Surrogate-model predictions

4H-SiC, Ga on Si's site next to Mg on C's site by estimated HSE06 -> reaction energy gain for Ga_Si(-1) + Mg_C(-1) → Ga_Si–Mg_C(-2) -0.24 eV